Output of a DFT surrogate for possibly hypothetical materials (not calculations):

- TlSbS3 (space group R-3, No. 148), evaluated at temperature T = 300 K: ML-r2SCAN+rVV10 isotopically pure lattice thermal conductivity 1.29 W/(m·K)
- K6ZrTe2O11 (space group P-1, No. 2), evaluated at temperature T = 300 K: ML-r2SCAN meta-GGA isotopically pure lattice thermal conductivity 1.59 W/(m·K)